Machine-learning estimates for known or invented materials (not calculations)

At the ML-DFT-PBEsol level, the (210) surface of Er3SbN in Pm-3m shows a work function of 3.22 eV.

According to ML-DFT-r2SCAN, the (001) surface of BaPt3As in P4/nmm has a work function of 3.28 eV.

At the ML-DFT-r2SCAN level, a (10-11) slab of Rb<sub>6</sub>PdGa<sub>2</sub> in R-3m shows a work function of 1.92 eV.

At the ML-DFT-r2SCAN level, the (10-2) surface of TaYC in P2/m shows a work function of 3.32 eV.

At the ML-r2SCAN+D4 level, a (110) slab of ThMg in P4/nmm shows a work function of 3.61 eV.

According to ML-DFT-r2SCAN, a (101) slab of Li<sub>2</sub>CuZn in Cm has a work function of 3.15 eV.

At the ML-DFT-r2SCAN level, a (100) slab of TiAgZn<sub>6</sub> in P4/mmm shows a work function of 4.31 eV.

According to ML-DFT-r2SCAN, Co₂NdSi₂(001) surface in I4/mmm, tetragonal has a work function of 2.27 eV.